Hf₂Co₂In (P4/mbm, No. 127) was studied in ML-r²SCAN, where its resistivity times mean free path along best axis equals 15.5 ×10⁻¹⁶ Ω m².
Within ML-r²SCAN, SrNi2Zn2 (I4/mmm) is found to have a resistivity times mean free path along best axis of 13.9 ×10⁻¹⁶ Ω m².
Sc₃Ga₂Ag (P4/mmm, No. 123) was studied in ML-r²SCAN, where its resistivity times mean free path along best axis equals 17.4 ×10⁻¹⁶ Ω m².
Sc₆PdAg₅ (Cmmm, No. 65) was studied in ML-r²SCAN, where its resistivity times mean free path along best axis equals 10.8 ×10⁻¹⁶ Ω m².
Ca₆V₂HRh₃N₄ (Cmmm, No. 65) was studied in ML-r²SCAN, where its resistivity times mean free path along best axis equals 19.4 ×10⁻¹⁶ Ω m².
Ni₂PdPt₂ (C2/m, No. 12) was studied in ML-r²SCAN, where its resistivity times mean free path along best axis equals 8.0 ×10⁻¹⁶ Ω m².
Within ML-r²SCAN, CrNi₆Sn₅ (Cmmm, No. 65) is found to have a resistivity times mean free path along best axis of 15.5 ×10⁻¹⁶ Ω m².
CoNiIr₈Pd₈Rh₄ (Cm, No. 8) was studied in ML-r²SCAN, where its resistivity times mean free path along best axis equals 8.0 ×10⁻¹⁶ Ω m².
Within ML-r²SCAN, Pd6Pt5Ge (Immm) is found to have a resistivity times mean free path along best axis of 8.6 ×10⁻¹⁶ Ω m².
Within ML-r²SCAN, Sc2Pt4GeSi3 (P-4m2) is found to have a resistivity times mean free path along best axis of 12.7 ×10⁻¹⁶ Ω m².
Ba3SrLa2Ta3Se9 (R3) was studied in ML-r2SCAN+rVV10, where its resistivity times mean free path along best axis equals 49.6 ×10⁻¹⁶ Ω m².
Within ML-r²SCAN, La3Zn4InGa2Si3 (Cmcm) is found to have a resistivity times mean free path along best axis of 24.1 ×10⁻¹⁶ Ω m².